Estimates for ideal, clean interfaces

- P63/mmc Ru(10-11) on Pm-3m LuMg(111): ML-predicted r²SCAN+rVV10 work of separation 3.96 J/m²
- Rb$_2$O (111) [Fm$\bar{3}$m] covered by ScSi (010) [Cmcm]: ML-predicted r²SCAN+rVV10 (remark: this method failed a lab check: work of separation) work of separation 0.45 J/m²
- Bi$_2$Te$_2$Se (0001) [R$\bar{3}$m] covered by KErTe$_2$ (0001) [R$\bar{3}$m]: ML-predicted r²SCAN+rVV10 work of separation 0.31 J/m²
- Nb (100) [Im$\bar{3}$m] covered by Cu$_3$Sn (100) [Pmmn]: ML-predicted r²SCAN+rVV10 work of separation 3.24 J/m²